Estimates for ideal, clean interfaces

fcc actinium (100) on rhombohedral alumina (0001)
functional: estimated r2SCAN+rVV10
remark: this method failed a lab check: work of separation
work of separation: 2 J/m²